{"compound": "Sc2SbS10", "space_group": "P21212", "method": "ML-r²SCAN+rVV10", "conduction-band effective mass [m₀]": 1.34}
{"compound": "InFeCl2F", "space_group": "P4/mmm", "method": "ML-r²SCAN+U", "conduction-band effective mass [m₀]": 0.58}
{"compound": "NaK2Ag3Sb2 (sodium potassium silver antimonide)", "space_group": "R-3m", "method": "ML-r²SCAN+rVV10", "conduction-band effective mass [m₀]": 0.253}
{"compound": "Rb2CaCdBr6 (rubidium calcium cadmium bromide)", "space_group": "P21/c", "method": "ML-r²SCAN+rVV10", "conduction-band effective mass [m₀]": 0.43}
{"compound": "Li2NiS2O8", "space_group": "P-1", "method": "ML-r²SCAN+U", "conduction-band effective mass [m₀]": 26.5}
{"compound": "Mg4H24IN8Cl7", "space_group": "P-1", "method": "ML-r²SCAN+rVV10", "conduction-band effective mass [m₀]": 0.43}
{"compound": "ordered Hg0.5Cd0.5Te", "space_group": "Pbcn", "method": "ML-r²SCAN+rVV10", "conduction-band effective mass [m₀]": 0.247}
{"compound": "Li6BePt3O10 (lithium beryllium platinum oxide)", "space_group": "P1", "method": "ML-r²SCAN+U", "conduction-band effective mass [m₀]": 2.31}
{"compound": "La2InBiO6 (lanthanum indium bismuth oxide)", "space_group": "R3", "method": "ML-r²SCAN+U", "conduction-band effective mass [m₀]": 1.35}
{"compound": "Sm2SnS5 (samarium tin sulfide)", "space_group": "Pbam", "method": "ML-r²SCAN", "conduction-band effective mass [m₀]": 0.222}
{"compound": "Ba5GeIr2O9", "space_group": "P-1", "method": "ML-r²SCAN", "conduction-band effective mass [m₀]": 1.42}
{"compound": "FrTlF3", "space_group": "Fm-3m", "method": "ML-r²SCAN", "conduction-band effective mass [m₀]": 0.68}
{"compound": "Bi4Te5Mo5O36", "space_group": "Ama2", "method": "ML-r²SCAN+rVV10", "conduction-band effective mass [m₀]": 2.16}
{"compound": "sodium gallium hydride (NaGaH4)", "space_group": "Cmcm", "method": "ML-r²SCAN", "conduction-band effective mass [m₀]": 0.61}
{"compound": "CaMg10Si6W2O30", "space_group": "P-1", "method": "ML-r²SCAN+U", "conduction-band effective mass [m₀]": 18.3}
{"compound": "Cs2CoSe2 (cesium cobalt selenide)", "space_group": "Ibam", "method": "ML-r²SCAN+rVV10", "conduction-band effective mass [m₀]": 8.7}
{"compound": "Ba4Ti3O10 (barium titanium oxide)", "space_group": "Fmm2", "method": "ML-r²SCAN+rVV10", "conduction-band effective mass [m₀]": 1.48}
{"compound": "NaCr(SO4)2", "space_group": "P-3", "method": "ML-r²SCAN+U", "conduction-band effective mass [m₀]": 15.8}
{"compound": "Cs2B2Se7", "space_group": "C2/c", "method": "ML-r²SCAN+rVV10", "conduction-band effective mass [m₀]": 1.08}
{"compound": "C19Cl12CoBr4O4", "space_group": "Cc", "method": "ML-r²SCAN+rVV10", "conduction-band effective mass [m₀]": 12.1}
{"compound": "AgMnAs2O7", "space_group": "C2", "method": "ML-r²SCAN+U", "conduction-band effective mass [m₀]": 1.65}
{"compound": "PdSnO3 (palladium tin oxide)", "space_group": "C2/m", "method": "ML-r²SCAN+rVV10", "conduction-band effective mass [m₀]": 0.69}
{"compound": "LuCuCd2Te4 (lutetium copper cadmium telluride)", "space_group": "R3m", "method": "ML-HSE06 with spin-orbit coupling where it matters, over all directions", "conduction-band effective mass [m₀]": 0.50}
{"compound": "BaMnO(BO3)", "space_group": "Pnma", "method": "ML-r²SCAN+U", "conduction-band effective mass [m₀]": 3.4}
{"compound": "Rb3U3SiAgS10", "space_group": "P-1", "method": "ML-r²SCAN+rVV10", "conduction-band effective mass [m₀]": 11.4}
{"compound": "Ca2GdNbO6 (calcium gadolinium niobium oxide)", "space_group": "C2", "method": "ML-r²SCAN", "conduction-band effective mass [m₀]": 2.8}
{"compound": "Sr4PuThNpGeS12", "space_group": "C2/m", "method": "ML-r²SCAN", "conduction-band effective mass [m₀]": 14.5}
{"compound": "Sc2Ga6SiS9", "space_group": "P1", "method": "ML-r²SCAN+rVV10", "conduction-band effective mass [m₀]": 1.22}
{"compound": "Y5Ti3Ni2O14", "space_group": "Cc", "method": "ML-r²SCAN+U", "conduction-band effective mass [m₀]": 6.9}
{"compound": "ordered CdSe0.75S0.25", "space_group": "Pmn21", "method": "ML-r²SCAN+rVV10", "conduction-band effective mass [m₀]": 0.121}
{"compound": "Sr2CrO5 (strontium chromium oxide)", "space_group": "I4mm", "method": "ML-r²SCAN", "conduction-band effective mass [m₀]": 7.1}
{"compound": "HfTe2S6", "space_group": "C2/m", "method": "ML-r²SCAN+rVV10", "conduction-band effective mass [m₀]": 0.43}